Surrogate-model predictions

[ML-r²SCAN+rVV10] Li(110) on Zr-ended CaZrO3(010) (orthorhombic perovskite structure) (remark: this method failed a lab check: a work of adhesion's change between two substrates): work of separation W_sep = 1.19 J/m^2
[ML-r²SCAN+rVV10] NiSb₂(010) (Pnnm) on TlCl(110) (Pm3̄m) (remark: this method failed a lab check: work of separation): work of separation W_sep = 0.45 J/m^2
[ML-r²SCAN+rVV10] B₆O(011̄2) (R3̄m) on AlN(112̄0) (P6₃mc): work of separation W_sep = 3.79 J/m^2
[ML-r²SCAN+rVV10] MgPd(110) (Pm3̄m) on NbB₂(101̄1) (P6/mmm): work of separation W_sep = 2.62 J/m^2
[ML-r²SCAN+rVV10] Nb₃Sn(110) (Pm3̄n) on B(011̄2) (R3̄m) (remark: this method failed a lab check: work of separation): work of separation W_sep = 4.48 J/m^2
[ML-r²SCAN+rVV10] WB(001) (I4₁/amd) on ZrGeO₄(001) (I4₁/a) (remark: this method failed a lab check: work of separation): work of separation W_sep = 1.18 J/m^2
[ML-r²SCAN+rVV10] Nb₃Au(111) (Pm3̄n) on Bi₂Se₃(0001) (R3̄m) (remark: this method failed a lab check: work of separation): work of separation W_sep = 2.81 J/m^2
[ML-r²SCAN+rVV10] TbTe(100) (Fm3̄m) on Sn(100) (I4₁/amd): work of separation W_sep = 0.93 J/m^2
[ML-r²SCAN+rVV10] GeO₂(110) (P4₂/mnm) on Cu₂O(110) (Pn3̄m): work of separation W_sep = 1.09 J/m^2
[ML-r²SCAN+rVV10] Au(110) (Fm3̄m) on Mo₅Ge₃(110) (I4/mcm): work of separation W_sep = 3.08 J/m^2
[ML-r²SCAN+rVV10] P42/mnm IrO2(101) on C2/m Y2Si2O7(010) (remark: this method failed a lab check: work of separation): work of separation W_sep = 1.24 J/m^2
[ML-r²SCAN+rVV10] Ca-ended CaSnO₃(010)/Co(0001) interface (remark: this method failed a lab check: a work of adhesion's change between two substrates): work of separation W_sep = 1.18 J/m^2
[ML-r²SCAN+rVV10] Pm-3m ScAl3(111) on Fm-3m MgO(100) (remark: this method failed a lab check: work of separation): work of separation W_sep = 0.73 J/m^2
[ML-r²SCAN+rVV10] Cmcm LaRh(111) on Fm-3m Pd(110): work of separation W_sep = 3.7 J/m^2
[ML-r²SCAN+rVV10] Cmcm Fe3Al2Si4(001) on Fd-3m C(110) (remark: this method failed a lab check: work of separation): work of separation W_sep = 4.44 J/m^2
[ML-r²SCAN+rVV10] ScPt(110) (Pm3̄m) on Ta₃B₂(100) (P4/mbm): work of separation W_sep = 3.46 J/m^2
[ML-r²SCAN+rVV10] NiSb(101̄1) (P6₃/mmc) on CsPbBr₃(110) (Pm3̄m) (remark: this method failed a lab check: work of separation): work of separation W_sep = 0.68 J/m^2
[ML-r²SCAN+rVV10] Zr₂InN(101̄0) (P6₃/mmc) on InNbO₄(010) (P2/c) (remark: this method failed a lab check: work of separation): work of separation W_sep = 1.87 J/m^2
[ML-r²SCAN+rVV10] HfO₂(010) (Pbca) on BaF₂(111) (Fm3̄m): work of separation W_sep = 1.53 J/m^2
[ML-r²SCAN+rVV10] ScB₁₂(111) (Fm3̄m) on VH₂(111) (Fm3̄m): work of separation W_sep = 4.87 J/m^2
[ML-r²SCAN+rVV10] P-4m2 AlInAs2(001) [zincblende (100)] on Fm-3m LiF(100): work of separation W_sep = 0.36 J/m^2
[ML-r²SCAN+rVV10] Ru(0001) (P6₃/mmc) on PdHg(111) (P4/mmm): work of separation W_sep = 3.08 J/m^2
[ML-r²SCAN+rVV10] P63/mmc PtSb(10-10) on P63/mmc WS2(0001) (remark: this method failed a lab check: work of separation): work of separation W_sep = 0.3 J/m^2
[ML-r²SCAN+rVV10] Ta(110) on BiOCl(001) (matlockite structure) (remark: this method failed a lab check: a work of adhesion's change between two substrates): work of separation W_sep = 0.72 J/m^2
[ML-r²SCAN+rVV10] Pm-3m ZrRu(111) on Pbcn W2C(010): work of separation W_sep = 5.02 J/m^2
[ML-r²SCAN+rVV10] I4/m Ti5Te4(110) on Im-3m Ta(100): work of separation W_sep = 2.01 J/m^2
[ML-r²SCAN+rVV10] TiAl₃(112) (I4/mmm) on Lu₂WO₆(100) (P2/c) (remark: this method failed a lab check: work of separation): work of separation W_sep = 1.41 J/m^2
[ML-r²SCAN+rVV10] MgMoN₂(101̄2) (P6₃/mmc) on CuBr(110) (F4̄3m): work of separation W_sep = 0.76 J/m^2
[ML-r²SCAN+rVV10] Sn(100) (I4₁/amd) on Ba₃Nb₂O₈(011̄2) (R3̄m) (remark: this method failed a lab check: work of separation): work of separation W_sep = 0.53 J/m^2
[ML-r²SCAN+rVV10] VNi₃(112) (I4/mmm) on BaCu₂Se₂(001) (Pnma) (remark: this method failed a lab check: work of separation): work of separation W_sep = 2.7 J/m^2
[ML-r²SCAN+rVV10] Ce(111) on Sr-ended SrMoO3(001) (cubic perovskite structure) (remark: this method has passed no lab check, and failed one on pairs that react): work of separation W_sep = 1.78 J/m^2
[ML-r²SCAN+rVV10] Fm-3m Pd(111) on F-43m CdSe(111)A (remark: this method failed a lab check: work of separation): work of separation W_sep = 1.77 J/m^2